* tetragonal BaHf4O8 (space group I4/m, no. 87): ML-DFT (r2SCAN) Young's modulus 147 GPa
* cubic Ce3Zr5O16 (space group Pa-3, no. 205): ML-r²SCAN+rVV10 Young's modulus 231 GPa